- Al2CrO12V3 (No. 12): ML-r2SCAN+U energy by which FM order is favored over the best competing order -1 meV per magnetic atom
- Al6Co8KSb2 (No. 123): ML-r2SCAN energy by which FM order is favored over the best competing order -6 meV per magnetic atom
- AlMn5O36Sr24 (No. 147): ML-r2SCAN+U energy by which FM order is favored over the best competing order -1 meV per magnetic atom
- AlNiU (No. 189): ML-r2SCAN energy by which FM order is favored over the best competing order -19 meV per magnetic atom
- Fe23Mo6 (No. 225): ML-r2SCAN energy by which FM order is favored over the best competing order 52 meV per magnetic atom
- Hf2CoAl3 (P63/mmc): ML-r2SCAN energy by which FM order is favored over the best competing order 5 meV per magnetic atom
- Br5Eu2 (No. 11): ML-r2SCAN+rVV10 energy by which FM order is favored over the best competing order 3 meV per magnetic atom
- Na2NiSnO4 (I-4m2): ML-r2SCAN energy by which FM order is favored over the best competing order -47 meV per magnetic atom